Compound, Space group, Case, Functional, Remark, Result
"LuN(100)/InF3(01-12), coincidence cell 2", -, -, ML-r2SCAN+rVV10, this method failed a lab check, work of separation (WoS) 1.14 J/m2
Ag2CdSnSeS3, Cm, Ce substitutional on Ag, ML-hybrid DFT (HSE06), further charges may be stable, trap level Et − Ev (+/0) 1.06 eV
a-P12.4Si11.8Ga8.5O67.3, -, -, ML-r2SCAN with HSE06's shift, a learned potential made the glass; this method failed a lab check, estimated Tauc gap 5.92 eV
Y2PtGe6, "Amm2, no. 38", -, ML-DFT (r2SCAN), -, free-carrier plasma frequency 4.15 eV
Mn, P63/mmc, dilute Y solute, ML-DFT (r2SCAN), -, solution enthalpy referenced to the pure solute element 0.93 eV
Ca3TaFeBi2Te, "F-43m, no. 216", -, ML-DFT (r2SCAN), without LO-TO splitting, top zone-centre optical mode 252 1/cm
HfTlGaNi2S5, "C2221, no. 20", -, ML-DFT (r2SCAN), -, bulk elastic modulus 45.1 GPa
La15Zn5GePt3, Cmm2, "neutral La vacancy, La-rich", ML-DFT (r2SCAN), -, formation energy E_f 1.23 eV